Surrogate-model predictions

| Crystal | Method | Remark | Work of separation [J/m²] |
|---|---|---|---|
| InSe(0001) (P63/mmc) grown on β-BaO2H2(001) | ML-predicted r2SCAN+rVV10 | - | 0.32 |
| cubic SiC2N4(100) grown on cubic Ge(100) | ML-predicted r2SCAN+rVV10 | - | 1.39 |
| Pm-3m HoHg(110) on Pm-3m PrMg(100) | ML-predicted r2SCAN+rVV10 | - | 1.91 |
| I4/mcm Ta5Si3(101) on F-43m BeSe(110) | ML-predicted r2SCAN+rVV10 | this method failed a lab check: work of separation | 1.33 |
| cubic LaPb3(100) grown on monoclinic NbTe2(20-1) | ML-predicted r2SCAN+rVV10 | - | 1.13 |
| tetragonal Nb5Te4(110) grown on tetragonal Y2BiO2(101) | ML-predicted r2SCAN+rVV10 | - | 0.78 |
| cubic FeCo(110) grown on ilmenite-type CaSnO3(10-14) | ML-predicted r2SCAN+rVV10 | this method failed a lab check: work of separation | 1.88 |
| α-Ga(100) grown on tetragonal TiAl3(101) | ML-predicted r2SCAN+rVV10 | - | 2.65 |
| orthorhombic CaAg(010) grown on α-Li3N(11-20) | ML-predicted r2SCAN+rVV10 | this method failed a lab check: work of separation | 1.26 |
| monoclinic Nb2Se(100) grown on rhombohedral Ga2O3(10-11) | ML-predicted r2SCAN+rVV10 | this method failed a lab check: work of separation | 1.65 |
| Im-3m Li(110) on I-43m Pd16S7(110) | ML-predicted r2SCAN+rVV10 | - | 2.72 |
| Pnma YF3(101) on Pnma YCuS2(001) | ML-predicted r2SCAN+rVV10 | - | 0.41 |
| P63/mmc Re(10-10) on P21/c Pt5Se4(001) | ML-predicted r2SCAN+rVV10 | - | 2.69 |
| I4/mcm CoSn2(101) on P6/mmm TaB2(10-12) | ML-predicted r2SCAN+rVV10 | - | 2.46 |
| cubic CdSe(100) grown on tetragonal Ba2ZnN2(101) | ML-predicted r2SCAN+rVV10 | - | 0.98 |
| cubic LaH2(111) grown on trigonal MgBe2N2(0001) | ML-predicted r2SCAN+rVV10 | this method failed a lab check: work of separation | 0.63 |
| orthorhombic PdF4(100) grown on wurtzite-derived Mg2PN3(100) | ML-predicted r2SCAN+rVV10 | - | 3.28 |
| body-centered cubic V(110) grown on orthorhombic Sc2Te3(001) | ML-predicted r2SCAN+rVV10 | this method failed a lab check: work of separation | 1.9 |
| trigonal Ti6O(0001) grown on cubic Laves phase HfMo2(111) | ML-predicted r2SCAN+rVV10 | - | 5.83 |
| body-centered cubic K(110) grown on hexagonal CuAlO2(10-10) | ML-predicted r2SCAN+rVV10 | this method failed a lab check: work of separation | 0.67 |
| P4/mbm Nb3Si2(100) on Pmn21 AgCd2GaS4(100) | ML-predicted r2SCAN+rVV10 | this method failed a lab check: work of separation | 2.75 |
| hexagonal C(0001) grown on orthorhombic Ag2SO4(001) | ML-predicted r2SCAN+rVV10 | this method failed a lab check: work of separation | 0.37 |
| CrB-type NiB(111) grown on tetragonal VNi3(112) | ML-predicted r2SCAN+rVV10 | - | 4.52 |
| TiAl(101)/β-silicon nitride-structured Si3N4(0001) interface | ML-predicted r2SCAN+rVV10 | this method failed its lab check | 2.93 |
| body-centered cubic Ra(110) grown on tetragonal ZrS(001) | ML-predicted r2SCAN+rVV10 | - | 0.77 |
| cubic Laves phase MgCu2(111) grown on perovskite Ti3AlN(100) | ML-predicted r2SCAN+rVV10 | - | 3.05 |
| orthorhombic PtGe(001) grown on orthorhombic Sn2S3(001) | ML-predicted r2SCAN+rVV10 | this method failed a lab check: work of separation | 0.63 |
| orthorhombic Y4C5(100) grown on 413 MAX phase AlTi4N3(0001) | ML-predicted r2SCAN+rVV10 | - | 2.5 |
| orthorhombic AlGaN2(010) [wurtzite (10-10)] grown on tetragonal MgH2(110) | ML-predicted r2SCAN+rVV10 | - | 1.65 |
| Im-3m K(100) on I41/a SrZnF4(001) | ML-predicted r2SCAN+rVV10 | this method failed a lab check: work of separation | 0.39 |
| hexagonal PdTe(0001) grown on Fe2P-type Pd2Si(0001) | ML-predicted r2SCAN+rVV10 | - | 2.33 |
| P3121 Te(10-10) on Pmn21 Te2SO7(010) | ML-predicted r2SCAN+rVV10 | - | 0.18 |